Machine-learning estimates, not calculations

Formula, Space group, System, Method, Result
SiC, -, "substitutional Hf on the Si sublattice diffusing with a Si vacancy in charge state 0, 4H", ML-estimated r2SCAN, migration barrier 4.72 eV
θ-Al2O3, -, Mn in interstitial configuration in charge state +3, surrogate r2SCAN, migration barrier 0.92 eV
BeO, P63mc, "migration of interstitial Hf, wurtzite, charge +1", ML-estimated HSE06, migration enthalpy 1.8 eV
La2O3, P-3m1, "Ga migration by the interstitial mechanism, hexagonal, charge -1", estimated r2SCAN, migration barrier 0.69 eV
MgO, Fm-3m, "manganese migration by the interstitial mechanism, rock-salt, charge +1", estimated r2SCAN, hopping barrier for long-range diffusion 0.4 eV
bixbyite Sc2O3, -, interstitial Bi atom in the +5 charge state, ML-predicted r2SCAN, migration enthalpy 2.35 eV
zinc-blende BAs, -, B-site Ca with an adjacent B vacancy [-4], surrogate HSE06, hopping barrier for long-range diffusion 4.05 eV
InP, -, "C(i) [+4], zinc-blende", ML-predicted r2SCAN, rate-limiting migration barrier 1.78 eV